Neural-network predictions for possibly hypothetical materials (not first-principles results)

Calculations on rubidium sodium bismuth sulfide (RbNaBi2S4) (No. 166) with ML-r²SCAN and r²SCAN+rVV10 yield an α_el of 31.9 Å³ per formula unit.
Calculations on GdGe2Mo3O12 (Pbcn) with ML-r²SCAN+U and HSE06 yield an α_el of 31.3 Å³ per formula unit.
With ML-HSE06, we obtain for magnesium niobium oxide (MgNb6O16) (No. 1) an α_el of 40.5 Å³ per formula unit.
With ML-r²SCAN and HSE06, we obtain for CuInO(AsO4) (No. 62) an α_el of 11.3 Å³ per formula unit.
Calculations on Si9Se2 (No. 1) with ML-HSE06 yield an α_el of 41.1 Å³ per formula unit.
With ML-r²SCAN and r²SCAN+rVV10, we obtain for GaSiSe (No. 166) an α_el of 11.5 Å³ per formula unit.
With ML-r²SCAN+U and HSE06, we obtain for BLaMnSnO6 (No. 1) an α_el of 14.1 Å³ per formula unit.
With ML-r2SCAN, we obtain for thallium(I) arsenate (No. 44) an α_el of 21.2 Å³ per formula unit.
With ML-r²SCAN and r²SCAN+rVV10, we obtain for DyAgSeS (I41md) an α_el of 14.9 Å³ per formula unit.
With ML-r²SCAN and HSE06, we obtain for samarium scandium titanium sulfide (Sm2Sc4Ti6S21) (No. 109) an α_el of 85 Å³ per formula unit.
Calculations on magnesium cadmium tin antimonide (MgCdSn2Sb4) (No. 82) with ML-r²SCAN and r²SCAN+rVV10 yield an α_el of 54.3 Å³ per formula unit.
Calculations on lanthanum bismuth scandium oxide (La17Bi6ScO36) (No. 1) with ML-HSE06 yield an α_el of 82 Å³ per formula unit.
With ML-HSE06, we obtain for PH4BeF3 (No. 14) an α_el of 5.53 Å³ per formula unit.
Calculations on Y3KSiS7 (No. 173) with ML-r2SCAN yield an α_el of 40.3 Å³ per formula unit.
Calculations on K2Rb2ZrPo4 (No. 12) with ML-HSE06 yield an α_el of 54.1 Å³ per formula unit.
With ML-r2SCAN, we obtain for YNiBi intermetallic (No. 216) an α_el of 14.0 Å³ per formula unit.